Learned estimates of DFT results for materials that may not exist (not calculations):

Calculations on MgAgVO₄ (Pnma, no. 62) with ML-DFT-r2SCAN yield a vibrational free energy at 600 K of -61 meV atom⁻¹.
Calculations on Ti₁₅WO₃₂ (P4̄m2, no. 115) with ML-DFT-r2SCAN yield a vibrational free energy at 600 K of -27 meV atom⁻¹.
With ML-DFT-r2SCAN, we obtain for MnRuNiS₄ (R3̄m, no. 166) a vibrational free energy at 600 K of -98 meV atom⁻¹.
Calculations on Y2AlGe2 (Pnma) with ML-DFT-r2SCAN yield a vibrational free energy at 600 K of -155 meV atom⁻¹.